Read every value below as a machine-learned estimate of what the stated method would give, not as a calculation or measurement. Some random noise has been added.

The ML-predicted hybrid DFT (HSE06) value of the binding energy E_b (neutral pair from neutral constituents, positive if bound) for vanadium on Ge's site next to interstitial H in diamond-cubic Ge (Fd-3m) is 1.36 eV.
With the ML-predicted r2SCAN+rVV10 functional, the relaxed interfacial work of separation for Co(0001) in contact with rock salt-structured BaO(001) across an interface containing H at 10.5 atoms per nm² (remark: this method failed a lab check: a work of adhesion's change between two substrates) works out to 0.74 J m-2.
Question: For a vacant site bordered by one Be and one In in substitutional positions in α-germanium, what is the full dissociation energy (cost of separating the cluster into a vacancy and individual dopants, all neutral) in ML-predicted hybrid DFT (HSE06)? Answer: about 2.0 eV.
For a film of Ni(001) on Al2O3(11-20) (corundum type) with 2/3 ML of H at the interface (remark: this method failed a lab check: a work of adhesion's change between two substrates), the relaxed separation energy per unit area expected from ML-predicted r2SCAN+rVV10 is 1.10 J m-2.
For a vacancy with three Zn and one N on neighbouring lattice sites in diamond-cubic Ge (Fd-3m) (remark: all defects neutral), the ML-predicted hybrid DFT (HSE06) cumulative binding energy is 4.1 eV.
Note on the V_{As}–Cr_{i} pair in aluminum arsenide: E_bind (> 0 is attractive) for neutral defects with ML-predicted hybrid DFT (HSE06) is about 2.07 eV.
The ML-predicted DFT (r2SCAN) value of the interface segregation energy (lowest-energy interface site minus semiconductor bulk site) for one Zr atom in an interstitial position at an interface site in the a-SiO1.22N0.52/Si(001) stack (remark: an idealized interface; a learned potential made the glass) is about 0.1 eV.
Modelling N-terminated TaN(11-21) (ε-TaN type) coated with NiAl(110), with 8.6 Al atoms per square nanometre at the boundary (remark: not checked against measurements) with ML-predicted DFT (r2SCAN), one finds that the interfacial work of separation is 2.4 J m-2.
Here the interstitial-to-cluster binding energy for one Cu atom in an interstitial position held at a cluster of two S substituted next to a vacancy in diamond-cubic Ge (Fd-3m) (remark: all defects neutral) is given by ML-predicted hybrid DFT (HSE06) as about 2.76 eV.
Here the interface segregation energy (referenced to the dopant inside the semiconductor, negative if the best interface site attracts it) for one Mo atom in an interstitial position in the interfacial region of Pd3P/SiGe(001) (remark: an idealized interface) is given by ML-predicted DFT (r2SCAN) as about -2.53 eV.
The ML-predicted hybrid DFT (HSE06) data give the complex binding energy for neutral pair from neutral constituents (isolated defects minus complex) for the (Co_Si + S_i) complex in silicon as 1.57 eV.
